Surrogate-model predictions for possibly hypothetical materials (not calculations)

[ML-r2SCAN] Ba1 Bi2 Ho6 (space group P-62m) (remark: 4f levels left out): estimated E_gap = 0.0 eV
[ML-r2SCAN+rVV10] Ce1 K2 Pb1 S4 (space group P2/m), (100) face, from the bulk band edges: ionization energy = 4.2 eV
[ML-r2SCAN with HSE06 band edges] Al4 Ga6 O15 (space group C2/m), phosphorus at the oxygen position (PO), under the most favorable growth conditions for the defect (remark: further charges may be stable): formation energy with the Fermi level at midgap = 3.4 eV
[ML-r2SCAN] Ag1 In1 Se4 Si1 (space group I-4): effective mass of electrons = 0.21 m₀
[ML-r2SCAN] Ba1 Co6 Si8 V3 W3 (space group P2221): formation energy per atom = -0.4 eV per atom
[ML-r2SCAN] Al1 Au2 Pd1 (space group P4/mmm), (100) face: vacuum work function = 4.8 eV
[ML-r2SCAN] Tc solute in Ta at 550 K: segregation free energy at grain boundaries (ΔF_seg) = -0.2 eV
[ML-r2SCAN+rVV10] amorphous Si87Ba10Al3 oxynitride with 52% N (remark: a learned potential made the glass): mass density (ρ) = 3.1 g/cm³
[ML-r2SCAN] C1 Ta1 Ti1 (space group R-3m): ħω_p = 3.5 eV
[ML-r2SCAN+rVV10] monolayer Bi2Se3 on Bi(01-12): work of adhesion W_adh for rigid separation = 0.4 J/m2
[ML-r2SCAN] osmium(III) iodide (space group P-62m): shear modulus = 9 GPa
[ML-r2SCAN+rVV10] nickel(100)/monolayer germanium monosulfide: work of adhesion W_adh for rigid separation = 3.5 J/m2
[an ML model of a dielectric-dependent hybrid with spin–orbit coupling] lanthanum scandate/Na0.5Ag0.5TaO3 interface, pseudomorphic on GdScO3(001) (remark: this method failed a lab check): VBO (LaScO3 − Na0.5Ag0.5TaO3) = -0.4 eV
[ML-r2SCAN] ditantalum pentoxide (space group C2/c): effective mass of electrons = 1.5 m₀
[ML-r2SCAN+rVV10] chromium monoboride (010) on top of tungsten mononitride (0001) (remark: this method failed a lab check): work per unit area to separate the interface into two free surfaces = 6.5 J/m2
[ML-r2SCAN] Au1 Nb1 (space group Pmma), (011) face: surface energy = 1.8 J/m2
[ML-r2SCAN+rVV10] H1 La4 Sb3 (space group I4/mmm): K0 = 57 GPa
[ML-HSE06] B2 O6 Si1 Sr1 (space group C2): optical permittivity ε_opt = 2.6
[ML-r2SCAN+rVV10] cadmium(0001) in contact with anti-rutile-type dititanium nitride (111) (remark: this method failed a lab check): reversible work per unit area to separate the interface into two free surfaces = 1.7 J/m2
[ML-r2SCAN+rVV10] Cd2 Hg2 Mn1 Se5 (space group I-4m2): effective mass (holes) = 0.9 m₀
[ML-r2SCAN+U] vanadium trifluoride (space group C2/c): effective mass (holes) = 10 m₀
[ML-r2SCAN] digallium monoxide (space group P-3m1): shear modulus = 43 GPa
[ML-HSE06] C1 Mg2 N1 Sc1 (space group Pnma): estimated E_gap = 1.1 eV
[ML-r2SCAN] YPt3 on GaP(110): interfacial energy = 0.2 J/m2